Estimated by a model fitted to DFT

{"formula": "corundum (alumina)", "case": "Lu_Al-N_O pair", "xc": "estimated hybrid DFT (HSE06)", "remark": "shallow levels aren't counted", "transition level below conduction band (+4/+3) [eV]": 7.69}